Machine-learning estimates, not calculations

- hexagonal Re (10-10)/orthorhombic PdS2 (001): ML-estimated r2SCAN+rVV10 (remark: this method failed a lab check: work of separation) ideal work of separation (W_sep) 2.4 J/m2